La6Al9FeAs2Ru (space group #99); ML-r²SCAN; elastic constant (C13): 45 GPa
amorphous B63C11N26 (at.%, 2.630 g/cm3); ML-r2SCAN+rVV10 (remark: a learned potential made the glass; the potential biases the coordination); mean coordination: 4.1
KGaGeO4 (space group P31c); ML-r²SCAN; zero point energy: 66.9 meV/atom
ErWO4Br (space group #2); ML-r²SCAN; hole density of states mass: 3.70 m_e
Hf3GeCN (space group #164); ML-r²SCAN; colour CIELAB (L*): 81.3
Sc4N3As (space group #65); ML-r2SCAN+rVV10; bulk over shear modulus: 1.40
lanthanum yttrium sulfide La3YS6 (space group #2); ML-HSE06; estimated band gap with spin-orbit coupling: 2.88 eV
V3SBr7 (space group #156); ML-r2SCAN+rVV10 and r2SCAN; largest thickness coupling k2: 0.70 %
magnesium hafnium nitride Mg4HfN4 (space group #1), at a temperature of 300 K; ML-r²SCAN; heat capacity weighted anharmonic linewidth percent of frequency: 1.79
SmNbBi3As2S12 (space group P1); ML-r2SCAN+rVV10 shifted to the HSE06 gap (remark: 4f levels left out); estimated onset above band gap: 0.147 eV
yttrium gold silicide YAu4Si2 (space group #65); ML-r²SCAN; interband ε2 (0.5 eV): 43.8
N12H4B2Br2Cl4 (space group C2/c); ML-r2SCAN+rVV10; cohesive energy: 3.82 eV/atom